Task: estimate the ML-r2SCAN shifted to the HSE06 gap result for YAl₃(BO₃)₄ in R32.
Answer: refractive index at 589 nm for light polarized along c 1.68

Task: estimate the ML-r2SCAN+U+rVV10 shifted to the HSE06 gap result for RbMnPdCl₆ in P-6.
Answer: refractive index at 589 nm for light polarized along c 1.98

Task: estimate the ML-r2SCAN+rVV10 shifted to the HSE06 gap result for W₃O₂S₄ in P3m1.
Answer: refractive index at 589 nm for light polarized along c 2.64

Task: estimate the ML-r2SCAN+U shifted to the HSE06 gap result for RaCr₂VO₆ in Cmc2₁.
Answer: refractive index at 589 nm for light polarized along c 2.15

Q: What does ML-r2SCAN shifted to the HSE06 gap give for CdP₂ in P4₃2₁2?
A: The refractive index at 589 nm for light polarized along c is 3.25.

Q: What does ML-r2SCAN shifted to the HSE06 gap give for SmTiO₃Cl in C2/m?
A: The refractive index at 589 nm for light polarized along c is 2.05.

Q: What does ML-r2SCAN+U shifted to the HSE06 gap give for Cs₄KNaFe₂F₁₂ in R-3m?
A: The refractive index at 589 nm for light polarized along c is 1.51.

Task: estimate the ML-r2SCAN shifted to the HSE06 gap result for CsK₂PdF₅ in C2.
Answer: refractive index at 589 nm for light polarized along c 1.54

Task: estimate the ML-r2SCAN shifted to the HSE06 gap + spin-orbit coupling result for Ba₃Bi₂TeO₉ in P-3c1.
Answer: refractive index at 589 nm for light polarized along c 2.39

Task: estimate the ML-r2SCAN shifted to the HSE06 gap result for Cr2Te3O7F7 in P3m1.
Answer: refractive index at 589 nm for light polarized along c 1.81

Q: What does ML-r2SCAN shifted to the HSE06 gap give for LaLuO3 in Pnma?
A: The refractive index at 589 nm for light polarized along c is 2.02.

Task: estimate the ML-r2SCAN shifted to the HSE06 gap result for MgSiWO₆ in P-31c.
Answer: refractive index at 589 nm for light polarized along c 2.03

Q: What does ML-r2SCAN shifted to the HSE06 gap give for RbMg2CoH8 in Pnma?
A: The refractive index at 589 nm for light polarized along c is 1.86.

Task: estimate the ML-r2SCAN shifted to the HSE06 gap result for BiCd2PO6 in R3.
Answer: refractive index at 589 nm for light polarized along c 2.08

Task: estimate the ML-r2SCAN shifted to the HSE06 gap result for KTl2VO4 in Ama2.
Answer: refractive index at 589 nm for light polarized along c 2.19

Q: What does ML-r2SCAN shifted to the HSE06 gap give for MgSnP₂ in Pbam?
A: The refractive index at 589 nm for light polarized along c is 3.28.